* Sc2IrCd [Pmmm]: ML-r²SCAN interband ε2 (0.75 eV) 30.6
* Au3Pd6TaTiZn3 [P1]: ML-r²SCAN interband ε2 (0.75 eV) 44.5
* In6Mg2Zn [P321]: ML-r²SCAN interband ε2 (0.75 eV) 130
* Sc9Al10Si3Sb3As4 [I4/mmm]: ML-r²SCAN interband ε2 (0.75 eV) 26.3